InxGa1−xP (x = 0.5)/GaAs1−xPx (x = 0.4375) heterostructure on GaAs(110) by ML-HSE06 with spin–orbit coupling (remark: this method failed a lab check) => hole barrier from the first layer into the second layer -0.31 eV
Cd0.375Mg0.625Se0.0625Te0.9375/HgxMg1−xTe (x = 0.5625) heterostructure on In0.75Al0.25Sb(110) by ML-HSE06 with spin–orbit coupling (remark: this method failed a lab check) => hole barrier from the first layer into the second layer -0.50 eV
Si1−xGex (x = 0.625)/Si heterostructure on Si0.25Ge0.75(001) by ML-HSE06 with spin–orbit coupling (remark: this method failed a lab check) => hole barrier from the first layer into the second layer 0.31 eV
Si0.59375Ge0.375Sn0.03125/Si heterostructure on Si(001) by ML-HSE06 with spin–orbit coupling (remark: this method failed a lab check) => hole barrier from the first layer into the second layer 0.51 eV
Hg0.1875Zn0.3125Mg0.5S/AlAs1−xPx (x = 0.4375) heterostructure on Ge(110) by ML-HSE06 with spin–orbit coupling (remark: this method failed a lab check) => hole barrier from the first layer into the second layer -1.22 eV
ZnS1−xSex (x = 0.9375)/AlxGa1−xSb (x = 0.75) heterostructure on GaSb(001) by ML-HSE06 with spin–orbit coupling (remark: this method failed a lab check) => hole barrier from the first layer into the second layer -0.96 eV
In0.125Al0.875As/Zn0.5625Cd0.3125Mg0.125S0.625Se0.375 on InP(110) by ML-HSE06 with spin–orbit coupling (remark: this method failed a lab check) => hole barrier from the first layer into the second layer 0.92 eV
Al0.125Ga0.875N/In0.0625Al0.75Ga0.1875N on AlN(0001) by ML-HSE06 with spin–orbit coupling (remark: this method failed a lab check) => hole barrier from the first layer into the second layer 0.44 eV